Estimated by a model fitted to DFT

Crystal & Method & Remark & Work of separation [J m⁻²] \\
\hline
Fd-3m YPt2(111)/Pm-3m PrHg(111) junction & surrogate r²SCAN+rVV10 & - & 3.2 \\
P-3m1 Ti2O(10-10)/R-3c Ni3C(01-12) junction & surrogate r²SCAN+rVV10 & - & 5 \\
Fm-3m Co2MnSi(110)/Fm-3m ErAs(100) junction & surrogate r²SCAN+rVV10 & - & 2.1 \\
I4/m Nb5Se4(110)/P63/m Nb3Se4(11-20) junction & surrogate r²SCAN+rVV10 & - & 0.6 \\
P4/mmm CuAu(001)/Fm-3m AcH2(111) junction & surrogate r²SCAN+rVV10 & - & 2.2 \\
Pm-3m FeRh(111)/Cmcm TaB(010) junction & surrogate r²SCAN+rVV10 & - & 4.7 \\
P-6m2 TaN(11-20) on I4/mmm ZrH2(101) & surrogate r²SCAN+rVV10 & - & 3.3 \\
Os(0001) coating on PbF2(111) (fluorite type) & surrogate r²SCAN+rVV10 & this method failed a lab check: a work of adhesion's change between two substrates & 1 \\
P4/mbm Hf3Si2(110)/I41/amd BaCu2O2(100) junction & surrogate r²SCAN+rVV10 & this method failed a lab check: work of separation & 3 \\
R-3 CaSnO3(0001)/Fm-3m SrF2(111) junction & surrogate r²SCAN+rVV10 & - & 0.5 \\
P-43m Cu3TaTe4(110)/P63/mmc MoSe2(0001) junction & surrogate r²SCAN+rVV10 & - & 0.3 \\
RuAl(110) on YVO4(110) (zircon structure) & surrogate r²SCAN+rVV10 & this method failed a lab check: a work of adhesion's change between two substrates & 1.1 \\